Estimates, from a fitted model

For each compound: ML-estimated electronic dielectric constant; ML-estimated rigidity modulus [GPa]
Ca3Ti2O7 [I4/mmm], 4.72 86
NaSi3 [I4/mcm], 12.3 24.7
Na3BSO6, 2.22 24.5
Gd0.97Eu0.03H3O3, 3.36 32.0
CoEu2Se3, 8.3 23.3
MgSnP2, 7.9 28.4
TaAsO4, 4.56 44.5
Sr3TeMo2O10, 3.86 30.4
CdCr2Te4, 10.4 21.2
GeV4O8, 5.9 78
ScAgSe2, 8.9 24.1
Si3Sb4, 16.6 21.0
Na2GeP2, 6.6 15.4
Sr5CaGe2Te8, 8.5 21.8
Hf0.7Y0.3O1.9, 4.24 95
In3GaSb4, 15.0 24.3
AlZn2PN4, 4.52 108
BH4ON, 2.30 10.1
Fe0.792Co0.198O, 5.7 53
TlGaO2, 4.57 27.7
Al0.12Ga0.38In0.5Sb0.5P0.5, 11.5 32.0
SmSrGaO4, 3.97 71
RbPS2, 3.99 6.8
Mg2Fe12Ni2O22, 5.2 64
BaPrYO4, 4.13 58
Mg0.71Fe0.29O, 3.52 99
Al0.75In0.25N, 4.59 104
Ge3Sb2Se9, 9.3 13.0
Mn5Se4Te, 6.7 15.4
Ba6Ge2Sb2Se2S9, 5.6 18.9
Hf0.5Y0.5O1.9, 4.02 96
V2NiS5, 17.5 34.1